# Machine-learning estimates for known or invented materials (not simulated directly)

yttrium(0001)/lithium oxide (111) stack; ML-r2SCAN+rVV10 (remark: this method failed a lab check); ideal work of separation: 0.7 J/m²